Learned estimates of DFT results for possibly hypothetical materials:

When the (001) face of Ba2V2O7 (Pnma) (from the bulk band edges) is calculated with ML-r2SCAN, the ionization potential (IP) is 6.8 eV.
We ran ML-HSE06 on the (10-10) face of Sc2AlPC3N6 (P63mc) (from the bulk band edges) and found that its ionization potential (IP) is 6.2 eV.
When the (11-20) face of CaHfTeO6 (P-31c) (from the bulk band edges) is calculated with ML-HSE06, the ionization potential (IP) is 8.5 eV.
We ran ML-HSE06 on the (100) face of PaBiP3AuO12 (P-1) (from the bulk band edges) and found that its ionization potential (IP) is 7.8 eV.
When the (10-11) face of HoOBr (R-3m) (from the bulk band edges) is calculated with ML-r2SCAN (remark: 4f levels left out), the ionization potential (IP) is 7.1 eV.
When the (31-2) face of SrZnNiO3 (C2/m) (from the bulk band edges) is calculated with ML-HSE06, the ionization potential (IP) is 5.0 eV.
When the (0001) face of SrGa2Sb2O7 (R32) (from the bulk band edges) is calculated with ML-r2SCAN, the ionization potential (IP) is 4.9 eV.
When the (001) face of BaFe6Si3O15 (P-1) (from the bulk band edges) is calculated with ML-HSE06, the ionization potential (IP) is 5.5 eV.